monoclinic ordered Ba0.5Ca0.5CrO4 [#12]
functional: ML-r2SCAN shifted to the HSE06 gap
predicted offset of the absorption onset above the band gap: 0.16 eV